Machine-learning estimates, not calculations

| Formula | Method | Remark | Result |
|---|---|---|---|
| tetragonal strontium disulfide (112)/rhombohedral KHoS2(10-14) | ML-estimated r2SCAN+rVV10 | - | ideal work of separation (W_sep) 0.73 J m⁻² |
| barium oxide (110)/strontium(111) interface | ML-estimated r2SCAN+rVV10 | this method failed a lab check: a work of adhesion's change between two substrates | separation work 0.88 J m⁻² |
| silica(001) [P4_12_12]/orthorhombic distrontium silicide (100) | ML-estimated r2SCAN+rVV10 | - | ideal work of separation (W_sep) 2.79 J m⁻² |
| hafnium carbide (110)/lanthanum(001) interface | ML-estimated r2SCAN+rVV10 | this method has passed no lab check, and failed one on pairs that react | separation work 3.62 J m⁻² |
| CrSi2-type niobium digermanide (0001)/tetragonal zirconium monosulfide (001) | ML-estimated r2SCAN+rVV10 | - | ideal work of separation (W_sep) 1.41 J m⁻² |
| P21/c Pd7Se2(001) on Im-3m Nb(110) | ML-estimated r2SCAN+rVV10 | - | ideal work of separation (W_sep) 4 J m⁻² |
| tetragonal tungsten disilicide (110)/orthorhombic antimony trisulfide (100) | ML-estimated r2SCAN+rVV10 | this method failed a lab check: work of separation | ideal work of separation (W_sep) 1.17 J m⁻² |
| orthorhombic cobalt digermanide (201)/orthorhombic lanthanum gallate (100) | ML-estimated r2SCAN+rVV10 | this method failed a lab check: work of separation | ideal work of separation (W_sep) 0.93 J m⁻² |
| orthorhombic Nb3B4(001)/tetragonal rubidium tetrafluoroaluminate (100) | ML-estimated r2SCAN+rVV10 | this method failed a lab check: work of separation | ideal work of separation (W_sep) 0.65 J m⁻² |
| cubic TaIr3(100)/orthorhombic rubidium trisulfide (110) | ML-estimated r2SCAN+rVV10 | this method failed a lab check: work of separation | ideal work of separation (W_sep) 1.96 J m⁻² |
| I4/mmm Y2BiO2(101) on R-3m RbYS2(0001) | ML-estimated r2SCAN+rVV10 | this method failed a lab check: work of separation | ideal work of separation (W_sep) 0.7 J m⁻² |
| P-31c Ti3O(0001) on Pm-3m TmTl(100) | ML-estimated r2SCAN+rVV10 | - | ideal work of separation (W_sep) 3.37 J m⁻² |
| P63/mmc Cd(0001) on P63/mmc Tc(0001) | ML-estimated r2SCAN+rVV10 | - | ideal work of separation (W_sep) 2.4 J m⁻² |
| cubic Mo3Ga(110)/tetragonal barium titanate (210) | ML-estimated r2SCAN+rVV10 | this method failed a lab check: work of separation | ideal work of separation (W_sep) 2.39 J m⁻² |
| hexagonal Hf5Ge3(10-10)/tetragonal tin dioxide (110) | ML-estimated r2SCAN+rVV10 | this method failed a lab check: work of separation | ideal work of separation (W_sep) 3.26 J m⁻² |
| orthorhombic dicalcium silicate (100)/silica(100) [P4_12_12] | ML-estimated r2SCAN+rVV10 | - | ideal work of separation (W_sep) 3.08 J m⁻² |
| bcc cesium(100)/hexagonal Zr5Al3C(10-10) | ML-estimated r2SCAN+rVV10 | - | ideal work of separation (W_sep) 0.9 J m⁻² |
| tetragonal AgLaOS(102)/cubic aluminum arsenide (100) | ML-estimated r2SCAN+rVV10 | - | ideal work of separation (W_sep) 1.65 J m⁻² |
| tetragonal CdZnTe2(001) [zincblende (100)]/rhombohedral Ca2AsI(10-14) | ML-estimated r2SCAN+rVV10 | - | ideal work of separation (W_sep) 0.71 J m⁻² |
| rhombohedral ZnPtF6(01-12)/orthorhombic TcP3(100) | ML-estimated r2SCAN+rVV10 | - | ideal work of separation (W_sep) 0.87 J m⁻² |
| tetragonal dimolybdenum nitride (001)/orthorhombic niobium monoboride (010) | ML-estimated r2SCAN+rVV10 | - | ideal work of separation (W_sep) 4.23 J m⁻² |
| cubic vanadium nitride (100)/hexagonal copper scandium oxide (11-22) | ML-estimated r2SCAN+rVV10 | this method failed a lab check: work of separation | ideal work of separation (W_sep) 1.74 J m⁻² |
| I4/mcm Nb5Ge3(110) on Pm-3m KTaO3(110) | ML-estimated r2SCAN+rVV10 | this method failed a lab check: work of separation | ideal work of separation (W_sep) 1.68 J m⁻² |
| cubic lanthanum antimonide (100)/tetragonal iron(II) fluoride (110) | ML-estimated r2SCAN+rVV10 | this method failed a lab check: work of separation | ideal work of separation (W_sep) 1.14 J m⁻² |
| orthorhombic dinickel silicide (001)/rhombohedral SnSb2Te4(0001) | ML-estimated r2SCAN+rVV10 | this method failed a lab check: work of separation | ideal work of separation (W_sep) 1.14 J m⁻² |
| P6/mmm AlB2(10-12) on Imma BaAg2(112) | ML-estimated r2SCAN+rVV10 | - | ideal work of separation (W_sep) 1.82 J m⁻² |
| titanium disilicide (111) [Fddd]/tetragonal indium bismuthide (001) | ML-estimated r2SCAN+rVV10 | - | ideal work of separation (W_sep) 0.75 J m⁻² |
| cubic tantalum carbide (100)/rhombohedral thallium antimony telluride (0001) | ML-estimated r2SCAN+rVV10 | this method failed a lab check: work of separation | ideal work of separation (W_sep) 0.49 J m⁻² |
| face-centered cubic rhodium(110)/rhombohedral bismuth triiodide (01-12) | ML-estimated r2SCAN+rVV10 | this method failed a lab check: work of separation | ideal work of separation (W_sep) 1.87 J m⁻² |
| M-LiTa3O8(110)/rhombohedral RbErS2(10-14) | ML-estimated r2SCAN+rVV10 | - | ideal work of separation (W_sep) 0.5 J m⁻² |
| face-centered cubic palladium(111)/hexagonal yttrium diboride (10-11) | ML-estimated r2SCAN+rVV10 | - | ideal work of separation (W_sep) 3.91 J m⁻² |
| Cmcm CaAg(001) on Pm-3m ScPt(110) | ML-estimated r2SCAN+rVV10 | - | ideal work of separation (W_sep) 1.69 J m⁻² |